Read every value below as a machine-learned estimate of what the stated method would give, not as a calculation or measurement. Some random noise has been added.

[ML-estimated HSE06] The neutral-pair binding energy (positive when the pair is more stable than its separate neutral parts) for one Nb atom in place of a host Si atom and one Nb atom in place of a host Ge atom side by side in SiGe, ordered as zinc blende (the real alloy is random) is about 0.84 eV.
For the first-neighbour pair formed by the V_In defect and the Co-on-In substitution in In2O3 (Ia-3) (remark: all defects neutral), the ML-estimated HSE06 binding energy is about 0.42 eV.
For reference, the ML-estimated r2SCAN segregation energy (negative when the best interface site is more stable than a site inside the semiconductor) for the Zn interstitial at the boundary between Si(111) and a film of YCu2 (remark: an idealized interface) is about -2.66 eV.
The ML-estimated r2SCAN prediction for the interface segregation energy (referenced to the dopant inside the semiconductor, negative if the best interface site attracts it) of interstitial C at the plane of contact between TaCr2 (relaxed from COD 1527318) and Si(111) (remark: an idealized interface) is -2.8 eV.
The entry for one Hf atom in an interstitial position located at the Si(001)/WSi2 boundary (remark: an idealized interface) records the ML-estimated r2SCAN segregation energy (negative when the best interface site is more stable than a site inside the semiconductor) as about -3.1 eV.
The best-site segregation energy for the Cu/SiGe(110) interface with the As-on-Si substitution (remark: an idealized interface), according to ML-estimated r2SCAN, is -1.0 eV.
In the case of Pt2Ge on Ge(001) with Ti at an interstitial site at the interface (remark: an idealized interface), the interfacial segregation energy from ML-estimated r2SCAN is -2.76 eV.
Q: What is the ML-estimated r2SCAN+rVV10 impurity-modified work of separation for an overlayer of In(101) on caesium chloride-type RuSi(110) with N at a dose of 3.7e14 cm^-2 at the buried interface (remark: this method has passed no lab check, and failed one on pairs that react)? A: 1.6 J/m2.
In ML-estimated HSE06, the binding energy (energy released when two neutral defects form a neutral pair) associated with a defect pair in SiGe, ordered as zinc blende (the real alloy is random) with a single B atom replacing Si next to an interstitial H atom is about 1.3 eV.
With the ML-estimated HSE06 functional, the binding energy (separated minus paired, all defects neutral) for W on the Ge sublattice and the Hf_Ge substitutional defect side by side in SiGe works out to 1.0 eV.
For interstitial Cr in the first coordination shell of one S atom in place of a host Si atom in silicon, the pair dissociation energy (energy needed to split the neutral pair into isolated neutral defects) at the ML-estimated HSE06 level of theory is 1.00 eV.
Using ML-estimated r2SCAN, we find that the interface segregation energy (lowest-energy interface site minus semiconductor bulk site) for an interstitial Ru atom at the HfGe2/Si(001) interface (remark: an idealized interface) is -1.9 eV.
We consider Pd at an interstitial site at the interface that Si(001) forms with amorphous Al0.6Si0.4O1.7 (remark: an idealized interface; a learned potential made the glass), for which the ML-estimated r2SCAN segregation energy (energy change on moving the dopant from inside the semiconductor to its most stable interface site) is -0.3 eV.
Using ML-estimated HSE06, we find that the pair binding energy for substitutional Y on the Si site directly beside a vacancy on the Si sublattice in α-quartz SiO2 (remark: all defects neutral) is 3.2 eV.
The separation energy per unit area (after relaxation, impurity kept on the side that minimizes the energy) that ML-estimated r2SCAN+rVV10 assigns to the Zn(0001)-on-SrMoO4(001) (scheelite structure) interface carrying O at an areal density of 5.7 nm^-2 (remark: this method failed a lab check: a work of adhesion's change between two substrates) is about 0.83 J/m2.
System: Sn(100)/SiC(11-20) (4H structure) with 3.7 atoms/nm² of O between film and substrate (remark: not checked against measurements); functional: ML-estimated r2SCAN; work of separation (relaxed separated slabs minus the joined interface, per unit area, with the impurity on its preferred side): about 2.5 J/m².
The pair binding energy (energy of the isolated neutral defects minus that of the neutral pair) for an interstitial Na atom as a nearest neighbour of Si on the Zn sublattice in ZnTe, according to ML-estimated HSE06, is 0.8 eV.
